The material of interest, LaNi$_{3.86}$Fe$_{1.14}$ (P6/mmm, No. 191), has an ML-estimated elastic constant C12 of 100 gigapascals.